Estimates, from a fitted model

# ML-estimated melting point [K]; ML-estimated Debye temperature θ_D [K]; ML-estimated thermal conductivity k [W/(m K)]
Mg3O2 = 1955 724 28
Hf2Te = 2355 224 7.2
BiCl5 = 368 130 0.64
BaSn2.5O2.5 = 1183 232 2.8
Mg2V2Fe2O9 = 1728 567 4.5
LiSb = 800 217 6.8
HoRh3 = 1939 304 32
K2Na2SrSbAs = 1063 230 1.0
KSnP = 953 257 2.5
Zn2Cr3S2 [C2/m] = 1297 362 2.5
PbOsO4 = 1162 251 2.2
Tl3InS3 = 786 133 0.51
Rh3Se = 1478 310 9
MnTeCrO6 = 1607 570 9
CuPb2 = 637 147 29
GeRh5 = 1693 371 17
Ba6Na6I3N5 = 1035 200 1.0
Cu3Sb0.49Sn0.51S4 = 1015 287 2.1
BrMo = 925 158 2.8
Na3YF6 = 1173 394 2.8
RuSe3 = 1195 289 4.5
BeGe4Pd2S6 = 991 301 1.9
CeAl4 = 1493 371 22
Sc2Sn4Se6S = 1174 222 0.80